Machine-learning estimates for possibly hypothetical materials (not first-principles results).

Calculations on NaMgAlAs2 (P2/m) (at 300 K) with ML-DFT (r2SCAN) yield a phonon thermal conductivity of the isotopically pure crystal of 3.17 W/m·K.